Predictions of a model fitted to DFT for possibly hypothetical materials.

ML-r2SCAN+U run on CoNa5F8 in Cmmm (remark: without LO-TO splitting) finished: highest phonon wavenumber at q = 0 (without LO–TO splitting) = 511 cm^-1
ML-r²SCAN run on Zn2SiS4 in I-42m (remark: without LO-TO splitting) finished: highest phonon wavenumber at q = 0 (without LO–TO splitting) = 520 cm^-1
ML-r²SCAN run on Sc6C2SeS3 in C2/m (remark: without LO-TO splitting) finished: highest phonon wavenumber at q = 0 (without LO–TO splitting) = 517 cm^-1
ML-r2SCAN+rVV10 run on AgK2Cl3 in Pnma (remark: without LO-TO splitting) finished: highest phonon wavenumber at q = 0 (without LO–TO splitting) = 218 cm^-1
ML-r²SCAN run on Sr2CuZnO2Se2 in P3m1 (remark: without LO-TO splitting) finished: highest phonon wavenumber at q = 0 (without LO–TO splitting) = 582 cm^-1
ML-r²SCAN run on MgTiAu2 in Fm-3m (remark: without LO-TO splitting) finished: highest phonon wavenumber at q = 0 (without LO–TO splitting) = 234 cm^-1
ML-HSE06 run on V2LaBaO3N3 in P1 (remark: without LO-TO splitting) finished: highest phonon wavenumber at q = 0 (without LO–TO splitting) = 998 cm^-1
ML-r2SCAN+U run on ScAlSiO5 in P-1 (remark: without LO-TO splitting) finished: highest phonon wavenumber at q = 0 (without LO–TO splitting) = 999 cm^-1
ML-r2SCAN+U run on HgSn2Cr2MnO12 in P212121 (remark: without LO-TO splitting) finished: highest phonon wavenumber at q = 0 (without LO–TO splitting) = 827 cm^-1
ML-r²SCAN run on La6Fe3Ge5Rh4 in Cmce (remark: without LO-TO splitting) finished: highest phonon wavenumber at q = 0 (without LO–TO splitting) = 249 cm^-1
ML-r2SCANh run on C13H13ClN2O2 in P21 (remark: without LO-TO splitting) finished: highest phonon wavenumber at q = 0 (without LO–TO splitting) = 3228 cm^-1
ML-r²SCAN run on Ti6Zr2Hf9Ce3O40 in P1 (remark: without LO-TO splitting) finished: highest phonon wavenumber at q = 0 (without LO–TO splitting) = 781 cm^-1
ML-r²SCAN run on Bi3Cu20ScO16 in Cm (remark: without LO-TO splitting) finished: highest phonon wavenumber at q = 0 (without LO–TO splitting) = 694 cm^-1
ML-r²SCAN run on Ru3Ni2Sb2 in R3m (remark: without LO-TO splitting) finished: highest phonon wavenumber at q = 0 (without LO–TO splitting) = 243 cm^-1
ML-r²SCAN run on CuB2C2 in Pnnm (remark: without LO-TO splitting) finished: highest phonon wavenumber at q = 0 (without LO–TO splitting) = 1288 cm^-1
ML-r²SCAN run on NbTaGd2O8 in P-42m (remark: without LO-TO splitting) finished: highest phonon wavenumber at q = 0 (without LO–TO splitting) = 841 cm^-1
ML-r²SCAN run on manganese(II) selenide in F-43m (remark: without LO-TO splitting) finished: highest phonon wavenumber at q = 0 (without LO–TO splitting) = 206 cm^-1
ML-r2SCAN+U run on Na2PbNi(NO2)6 in Fm-3 (remark: without LO-TO splitting) finished: highest phonon wavenumber at q = 0 (without LO–TO splitting) = 1401 cm^-1
ML-r²SCAN run on FeCa2O3Cl in P4/nmm (remark: without LO-TO splitting) finished: highest phonon wavenumber at q = 0 (without LO–TO splitting) = 694 cm^-1
ML-r²SCAN run on Rb2KLaF6 in P21/c (remark: without LO-TO splitting) finished: highest phonon wavenumber at q = 0 (without LO–TO splitting) = 423 cm^-1
ML-r²SCAN run on TaRb4O8 in C2/m (remark: without LO-TO splitting) finished: highest phonon wavenumber at q = 0 (without LO–TO splitting) = 1050 cm^-1
ML-r²SCAN run on RbNa3Li12Ge4O16 in I4/m (remark: without LO-TO splitting) finished: highest phonon wavenumber at q = 0 (without LO–TO splitting) = 809 cm^-1
ML-r²SCAN run on Nb2LaSe2 in Immm (remark: without LO-TO splitting) finished: highest phonon wavenumber at q = 0 (without LO–TO splitting) = 248 cm^-1
ML-r2SCAN+rVV10 run on CdLiCsGeP4 in I-4 (remark: without LO-TO splitting) finished: highest phonon wavenumber at q = 0 (without LO–TO splitting) = 435 cm^-1